Task: estimate the ML-r2SCAN+rVV10 result for amorphous 76TeO₂·24GeO₂ (remark: a learned potential made the glass).
Answer: elastic modulus 48.5 GPa

Task: estimate the ML-r²SCAN result for Co₄₂Y₃₇P₂₁ amorphous alloy (remark: a learned potential made the glass; the modulus is about 15% above a fully relaxed glass's).
Answer: elastic modulus 89 GPa

Q: What does ML-r²SCAN give for Fe₃₂Co₂₆Al₂₄Nb₁₈ amorphous alloy (remark: a learned potential made the glass; the modulus is about 15% above a fully relaxed glass's)?
A: The elastic modulus is 145 GPa.

Q: What does ML-r2SCAN+rVV10 give for amorphous 55.6HfO₂·27.8TiO₂·7Y₂O₃·9.6SiO₂ (remark: a learned potential made the glass)?
A: The elastic modulus is 130 GPa.

Q: What does ML-r2SCAN+rVV10 give for a-K₄₁In₂₀Se₃₉ (remark: a learned potential made the glass)?
A: The elastic modulus is 23.4 GPa.

Q: What does ML-r2SCAN+rVV10 give for amorphous B78Sc13O9 at 2.063 g/cm³ (remark: a learned potential made the glass)?
A: The elastic modulus is 197 GPa.

Task: estimate the ML-r2SCAN+rVV10 result for amorphous 29La₂O₃·59.4TiO₂·11.6SiO₂ (remark: a learned potential made the glass).
Answer: elastic modulus 92 GPa

Task: estimate the ML-r²SCAN result for Co₆₁Fe₁₉B₂₀ amorphous alloy (remark: a learned potential made the glass; the modulus is about 15% above a fully relaxed glass's).
Answer: elastic modulus 180 GPa

Q: What does ML-r²SCAN give for amorphous Zr37B57W6 (remark: a learned potential made the glass; the modulus is about 15% above a fully relaxed glass's)?
A: The elastic modulus is 218 GPa.

Task: estimate the ML-r²SCAN result for Ni₇₈La₂₂ amorphous alloy (remark: a learned potential made the glass; the modulus is about 15% above a fully relaxed glass's).
Answer: elastic modulus 71 GPa

Q: What does ML-r²SCAN give for Fe₆₂Ni₁₁W₆B₂₁ amorphous alloy (remark: a learned potential made the glass; the modulus is about 15% above a fully relaxed glass's)?
A: The elastic modulus is 177 GPa.

Q: What does ML-r2SCAN+rVV10 give for a-Ni₁₀Si₆₃B₅C₂₂ (ρ = 2.284 g/cm³) (remark: a learned potential made the glass)?
A: The elastic modulus is 134 GPa.

Task: estimate the ML-r2SCAN+rVV10 result for amorphous 59.6SiO₂·29.1Na₂O·7.9BaO·3.3P₂O₅ (remark: a learned potential made the glass).
Answer: elastic modulus 48.2 GPa

Q: What does ML-r²SCAN give for Fe₆₂Nb₂₃Co₁₀Cr₅ amorphous alloy (remark: a learned potential made the glass; the modulus is about 15% above a fully relaxed glass's)?
A: The elastic modulus is 139 GPa.

Task: estimate the ML-r2SCAN+rVV10 result for amorphous In26Te65Se9 (remark: a learned potential made the glass).
Answer: elastic modulus 23.6 GPa

Q: What does ML-r2SCAN+rVV10 give for amorphous Al56Sr36B8 oxynitride with 5% N (remark: a learned potential made the glass)?
A: The elastic modulus is 80 GPa.

Task: estimate the ML-r2SCAN+rVV10 result for a-Ga₆Sb₅Se₈₉ (remark: a learned potential made the glass).
Answer: elastic modulus 14.2 GPa

Q: What does ML-r2SCAN+rVV10 give for a-WO₃ (remark: a learned potential made the glass)?
A: The elastic modulus is 39.6 GPa.

Q: What does ML-r2SCAN+rVV10 give for amorphous 24.2Al₂O₃·48.4MgO·27.3SiO₂ (remark: a learned potential made the glass)?
A: The elastic modulus is 117 GPa.

Task: estimate the ML-r2SCAN+rVV10 result for a-Ga₄₆W₁₅Si₁₉H₂₀ (ρ = 2.723 g/cm³) (remark: a learned potential made the glass).
Answer: elastic modulus 156 GPa

Task: estimate the ML-r2SCAN+rVV10 result for a-Ge₁₅Se₁₃S₇₂ (remark: a learned potential made the glass).
Answer: elastic modulus 10.8 GPa

Task: estimate the ML-r²SCAN result for Fe₇₃Ni₁₃B₁₄ amorphous alloy (remark: a learned potential made the glass; the modulus is about 15% above a fully relaxed glass's).
Answer: elastic modulus 157 GPa

Task: estimate the ML-r2SCAN+rVV10 result for a-Si₃₆C₂₇N₇H₃₀ (at.%, ρ = 1.934 g/cm³) (remark: a learned potential made the glass).
Answer: elastic modulus 97 GPa

Task: estimate the ML-r2SCAN+rVV10 result for a-Si₂₀C₂₂N₂₁H₃₇ (at.%, ρ = 1.844 g/cm³) (remark: a learned potential made the glass).
Answer: elastic modulus 81 GPa

Q: What does ML-r2SCAN+rVV10 give for amorphous 75.8SnO₂·17.4Ga₂O₃·6.8Al₂O₃ (remark: a learned potential made the glass)?
A: The elastic modulus is 134 GPa.

Q: What does ML-r2SCAN+rVV10 give for a-Co₂₉Sb₅Te₄₇Se₁₉ (remark: a learned potential made the glass)?
A: The elastic modulus is 30.5 GPa.

Task: estimate the ML-r2SCAN+rVV10 result for amorphous 63SiO₂·28.1Al₂O₃·8.9P₂O₅ (remark: a learned potential made the glass).
Answer: elastic modulus 77 GPa

Q: What does ML-r²SCAN give for Zr₄₆Cu₃₇Hf₁₇ amorphous alloy (remark: a learned potential made the glass; the modulus is about 15% above a fully relaxed glass's)?
A: The elastic modulus is 75 GPa.

Q: What does ML-r2SCAN+rVV10 give for a-Ti₇₃B₂₁H₆ (ρ = 2.265 g/cm³) (remark: a learned potential made the glass)?
A: The elastic modulus is 139 GPa.

Task: estimate the ML-r2SCAN+rVV10 result for amorphous 49TiO₂·23WO₃·17HfO₂·11ZrO₂ (remark: a learned potential made the glass).
Answer: elastic modulus 94 GPa

Task: estimate the ML-r2SCAN+rVV10 result for amorphous 22.3Ga₂O₃·21.6In₂O₃·38.8ZnO·17.3SnO₂ (remark: a learned potential made the glass).
Answer: elastic modulus 108 GPa

Q: What does ML-r2SCAN+rVV10 give for amorphous In65Sn27Ga8 oxide (remark: a learned potential made the glass)?
A: The elastic modulus is 114 GPa.